Estimates for ideal, clean interfaces

Compound	Theory	Remark	Work of separation [J/m²]
defect chalcopyrite ZnIn<sub>2</sub>Te<sub>4</sub> (100) covered by tetragonal MgF<sub>2</sub> (110)	ML-estimated r²SCAN+rVV10	-	0.17
orthorhombic Sr<sub>2</sub>PdO<sub>3</sub> (001) covered by hexagonal CdS (10-10)	ML-estimated r²SCAN+rVV10	-	0.73
Fddd TiSi2(111) on Fm-3m NaH(100)	ML-estimated r²SCAN+rVV10	this method failed a lab check: work of separation	0.51
P4/mmm TiAlN2(001) [rock salt (100)] on Pm-3m LiTl(100)	ML-estimated r²SCAN+rVV10	-	1.32
CsCl-type VTc (111) covered by body-centered cubic Mo (100)	ML-estimated r²SCAN+rVV10	-	5.16
rutile-type CoF<sub>2</sub> (100) covered by cubic LaCd (110)	ML-estimated r²SCAN+rVV10	this method failed a lab check: work of separation	2.3
cubic ZrN (100) covered by tetragonal TiAl (110)	ML-estimated r²SCAN+rVV10	-	2.01
pyrochlore Bi<sub>2</sub>Ru<sub>2</sub>O<sub>7</sub> (100) covered by tetragonal Ta<sub>2</sub>Se (001)	ML-estimated r²SCAN+rVV10	-	0.58
cubic HfC (100) covered by cubic TiRu (110)	ML-estimated r²SCAN+rVV10	-	3.32
orthorhombic ZrGe<sub>2</sub> (010) covered by B35 CoSn (0001)	ML-estimated r²SCAN+rVV10	-	3.33
cubic InP (100) covered by rhombohedral KNdS<sub>2</sub> (10-14)	ML-estimated r²SCAN+rVV10	-	0.78
cubic ZrRu (110) covered by face-centered cubic Pd (110)	ML-estimated r²SCAN+rVV10	-	4.37
I4/mcm CuAl2(110) on P3121 GeO2(01-11)	ML-estimated r²SCAN+rVV10	this method failed a lab check: work of separation	2.71
cubic InP (110) covered by hexagonal WS<sub>2</sub> (0001)	ML-estimated r²SCAN+rVV10	-	0.25
α-SrTa<sub>2</sub>O<sub>6</sub> (101) covered by A15 Nb<sub>3</sub>Te (111)	ML-estimated r²SCAN+rVV10	this method failed a lab check: work of separation	1.66
Fm-3m Co2MnSi(110) on P-3m1 Mg3Sb2(0001)	ML-estimated r²SCAN+rVV10	this method failed a lab check: work of separation	1.71